Calculated results with some random noise added

4H-carborundum, boron-for-carbon substitution paired with a phosphorus-for-silicon substitution; approximate HSE06 hybrid DFT; (0/+1) charge transition level above the VBM -0.74 eV
hafnium dioxide (Pca2_1), strontium-for-hafnium substitution paired with an oxygen monovacancy; approximate HSE06 hybrid DFT (remark: the host may rearrange around Sr_Hf–v_O(+2)); (0/+2) charge transition level above the VBM 0.9 eV
wurtzite aluminium nitride, oxygen-for-nitrogen substitution paired with an aluminum monovacancy; approximate HSE06 hybrid DFT; (−2/−1) charge transition level above the VBM 2.44 eV
monoclinic zirconium oxide (P2_1/c), carbon-for-oxygen substitution paired with a magnesium-for-zirconium substitution; approximate HSE06 hybrid DFT; (−2/0) charge transition level above the VBM 3.41 eV
diamond cubic elemental silicon, substitutional arsenic paired with substitutional arsenic; approximate HSE06 hybrid DFT; (+1/+2) charge transition level above the VBM 0 eV
α-aluminium oxide, carbon-for-oxygen substitution; approximate HSE06 hybrid DFT; (0/+2) charge transition level above the VBM 2.76 eV
indium gallium zinc oxide (P2/m), lithium-for-zinc substitution paired with a lithium-for-zinc substitution, an ordered alloy; approximate HSE06 hybrid DFT (remark: the host may rearrange around Li_Zn–Li_Zn(+1); a lower state of Li_Zn–Li_Zn(+1) may be missing; the host may rearrange around Li_Zn–Li_Zn(0)); (0/+1) charge transition level above the VBM 0.45 eV